Estimates from a network trained on simulations for possibly hypothetical materials.

Compound & Symmetry & Theory & low-frequency dielectric constant \\
\hline
Cs2NiV2O6Br2 & Cmm2 & ML-r2SCAN+U and HSE06 & 7.5 \\
Ni$_2$GaSbO$_6$ & R3, No. 146 & ML-r2SCAN+U and HSE06 & 10.9 \\
LiMnVO$_4$ & P4$_1$22, No. 91 & ML-r2SCAN+U and HSE06 & 14.5 \\
lithium metavanadate & Cc, No. 9 & ML-DFT-r2SCAN & 6.45 \\
LuSiO$_3$ & P2$_1$/c, No. 14 & ML-r2SCAN+U and PBEsol+U & 10.3 \\
HoMg$_2$Ta$_3$O$_{11}$ & Aea2, No. 41 & ML-DFT-r2SCAN & 39.7 \\
AgAlP$_2$S$_6$ & C2, No. 5 & ML-r2SCAN and r2SCAN+rVV10 & 10.0 \\
Cs$_2$RbSb$_3$O$_6$ & P$\bar{4}$m2, No. 115 & ML-DFT-r2SCAN & 9.3 \\
Y$_3$O$_4$F & C2/m, No. 12 & ML-r2SCAN and HSE06 & 16.7 \\
dicalcium germanate & Pna2$_1$, No. 33 & ML-DFT-r2SCAN & 9.9 \\
TmSc6AlO12 & Ia-3 & ML-DFT-r2SCAN & 16.0 \\
Sr$_6$Nb$_2$S$_{11}$ & P1, No. 1 & ML-DFT-r2SCAN & 16.0 \\
Zn$_2$InAlS$_5$ & P31m, No. 157 & ML-HSEsol & 9.9 \\
NaSr2Yb2Eu2I13 & Pc & ML-r2SCAN and r2SCAN+rVV10 & 7.8 \\
ZnCoGeO$_4$ & P4$_1$22, No. 91 & ML-r2SCAN+U and HSE06 & 9.7 \\
lead(II) titanate & P2$_1$/m, No. 11 & ML-DFT-r2SCAN & 27.2 \\
zinc-blende strontium monoselenide & - & ML-r2SCAN+rVV10 & 6.07 \\
K$_{16}$Np$_3$U$_9$HgPd$_3$O$_{48}$ & P$\bar{1}$, No. 2 & ML-DFT-r2SCAN & 16.0 \\
SnRu$_6$Se$_2$S$_{12}$ & C2/m, No. 12 & ML-r2SCAN and r2SCAN+rVV10 & 19.1 \\
Tl$_2$InFe$_3$F$_{18}$ & P$\bar{1}$, No. 2 & ML-r2SCAN+U and HSE06 & 8.4 \\
Ce$_2$(CN$_2$)N$_2$ & P$\bar{3}$m1, No. 164 & ML-DFT-r2SCAN & 25.3 \\
AgGaTeS & Cc, No. 9 & ML-r2SCAN and r2SCAN+rVV10 & 10.8 \\
Li$_2$N$_6$H$_4$O$_8$Te$_2$·2H$_2$O & P$\bar{1}$, No. 2 & ML-r2SCAN and r2SCAN+rVV10 & 5.66 \\
Ca$_2$AlCr$_2$GaS$_8$ & Imma, No. 74 & ML-r2SCAN and PBEsol+U & 13.0 \\
Mn3Nb4WO16 & C2/c & ML-r2SCAN, with HSE06's ε∞ & 26.7 \\
potassium yttrium polyphosphate & P2$_1$, No. 4 & ML-DFT-HSE06 & 6.6 \\
lanthanum orthoborate & R$\bar{3}$c, No. 167 & ML-DFT-HSE06 & 17.5 \\
BaAg$_2$SnTe$_4$ & I222, No. 23 & ML-r2SCAN+rVV10 & 14.9 \\
FeCoF6 & R-3 & ML-r2SCAN+U and HSE06 & 7.3 \\
Sr3MgTe2O9 & C2 & ML-r2SCAN+U and HSE06 & 21.9 \\
Ga$_2$Sn$_2$O$_5$ & P2$_1$, No. 4 & ML-DFT-r2SCAN & 14.5 \\
Sr$_3$ZrSe$_5$ & Cmcm, No. 63 & ML-r2SCAN and r2SCAN+rVV10 & 25.6 \\